According to ML-r²SCAN+rVV10, a hexagonal LaSeF(0001)/tetragonal HfO₂(101) junction (remark: this method failed a lab check) has a separation work of 1.07 J m-2.

According to ML-r²SCAN+rVV10, Fm-3m BaF2(110) on F-43m BN(100) (remark: this method failed a lab check) has a separation work of 1.12 J m-2.

At the ML-r²SCAN+rVV10 level, R-3m CuAlO2(01-12) on Fm-3m PbSe(110) (remark: this method failed a lab check) shows a separation work of 0.56 J m-2.

At the ML-r²SCAN+rVV10 level, a Chevrel-phase Mo₃Te₄(112̄0)/tetragonal Nb₅Si₃(110) junction, coincidence cell 2 (remark: this method failed a lab check) shows a separation work of 2.16 J m-2.

At the ML-r²SCAN+rVV10 level, a hexagonal AlB₂(101̄1)/hexagonal AlN(112̄0) junction (remark: this method failed a lab check) shows a separation work of 2.05 J m-2.

At the ML-r²SCAN+rVV10 level, R3m InSe(0001) on R-3m B(10-11) (remark: this method failed a lab check) shows a separation work of 1.25 J m-2.

At the ML-r²SCAN+rVV10 level, a tetragonal Nb₅Se₄(110)/cubic KZnF₃(100) junction (remark: this method failed a lab check) shows a separation work of 0.79 J m-2.

According to ML-r²SCAN+rVV10, a C49 ZrSi₂(010)/rhombohedral SmSI(0001) junction (remark: this method failed a lab check) has a separation work of 0.57 J m-2.

According to ML-r²SCAN+rVV10, a fcc Al(110)/C49 ZrSi₂(010) junction (remark: this method failed a lab check) has a separation work of 2.76 J m-2.

At the ML-r²SCAN+rVV10 level, a PbFCl-type CaHBr(001)/tetragonal Ba₄As₂O(001) junction (remark: this method failed a lab check) shows a separation work of 0.27 J m-2.

According to ML-r²SCAN+rVV10, P4/mmm MnIr(110) on F-43m ZnS(110) (remark: this method failed a lab check) has a separation work of 1.95 J m-2.

At the ML-r²SCAN+rVV10 level, a β-Ta₂N(101̄0)/cubic ZnSe(110) junction (remark: this method failed a lab check) shows a separation work of 1.81 J m-2.

At the ML-r²SCAN+rVV10 level, a delafossite PtCoO₂(0001)/monoclinic ScNbO₄(010) junction (remark: this method failed a lab check) shows a separation work of 2.62 J m-2.

At the ML-r²SCAN+rVV10 level, a tetragonal MgF₂(100)/loellingite FeAs₂(010) junction (remark: this method failed a lab check) shows a separation work of 0.37 J m-2.

According to ML-r²SCAN+rVV10, a fcc Au(111)/orthorhombic BaSiO₃(001) junction (remark: this method failed a lab check) has a separation work of 0.64 J m-2.

At the ML-r²SCAN+rVV10 level, a rhombohedral Bi₂Se₃(0001)/tetragonal Bi₂OS₂(001) junction (remark: this method failed a lab check) shows a separation work of 0.34 J m-2.

According to ML-r²SCAN+rVV10, a cubic NdSe(100)/cubic InP(100) junction (remark: this method failed a lab check) has a separation work of 1.40 J m-2.

According to ML-r²SCAN+rVV10, a B2 PrMg(111)/SiO₂(001) (P4₁2₁2) junction, coincidence cell 3 (remark: this method failed a lab check) has a separation work of 2.84 J m-2.

According to ML-r²SCAN+rVV10, Fm-3m PbF2(110) on C2/c GdNbO4(010) (remark: this method failed a lab check) has a separation work of 0.72 J m-2.

At the ML-r²SCAN+rVV10 level, a rhombohedral LaAlO₃(0001)/hexagonal MoSe₂(0001) junction (remark: this method failed a lab check) shows a separation work of 0.36 J m-2.

According to ML-r²SCAN+rVV10, Pnma YAlO3(100) on P6/mmm La10Si8O3(10-10) (remark: this method failed a lab check) has a separation work of 1.50 J m-2.

According to ML-r²SCAN+rVV10, an orthorhombic ZnSiN₂(100)/fcc Al(100) junction (remark: this method failed a lab check) has a separation work of 2.33 J m-2.

At the ML-r²SCAN+rVV10 level, an orthorhombic Si₂N₂O(110)/cubic SiC₂N₄(100) junction, coincidence cell 2 (remark: this method failed a lab check) shows a separation work of 1.77 J m-2.

At the ML-r²SCAN+rVV10 level, an orthorhombic CsS(101)/orthorhombic P(010) junction (remark: this method failed a lab check) shows a separation work of 0.27 J m-2.

At the ML-r²SCAN+rVV10 level, a cubic GaP(111)B/monoclinic ZrTe₃(001) junction (remark: this method failed a lab check) shows a separation work of 0.50 J m-2.

According to ML-r²SCAN+rVV10, a β-SiB₃(110)/wurtz-kesterite Ag₂ZnSiS₄(010) junction (remark: this method failed a lab check) has a separation work of 1.50 J m-2.

At the ML-r²SCAN+rVV10 level, an orthorhombic Ba₂ZnAs₂(110)/orthorhombic Sr₃Sn₂O₇(100) junction (remark: this method failed a lab check) shows a separation work of 0.65 J m-2.

At the ML-r²SCAN+rVV10 level, a tetragonal Sr₂Nb₅O₉(001)/cubic FeRh(110) junction (remark: this method failed a lab check) shows a separation work of 1.95 J m-2.

At the ML-r²SCAN+rVV10 level, a rhombohedral CrBr₃(0001)/hexagonal WC(101̄0) junction (remark: this method failed a lab check) shows a separation work of 0.30 J m-2.

At the ML-r²SCAN+rVV10 level, an orthorhombic PtSi(100)/cubic ZnAl₂O₄(110) junction, coincidence cell 4 (remark: this method failed a lab check) shows a separation work of 1.77 J m-2.

According to ML-r²SCAN+rVV10, a cubic HfW₂(111)/rock-salt NdSb(100) junction (remark: this method failed a lab check) has a separation work of 2.74 J m-2.

According to ML-r²SCAN+rVV10, a zinc-blende ZnTe(110)/orthorhombic Sc₂S₃(001) junction (remark: this method failed a lab check) has a separation work of 0.39 J m-2.